Approximate values from a learned model for materials that may not exist

Formula & Space group & System & Functional & Lattice thermal conductivity κ_l in the absence of isotopic disorder [W/(m·K)] \\
\hline
BiZnInS4 & Imma & at 300 K & ML-r2SCAN & 2.59 \\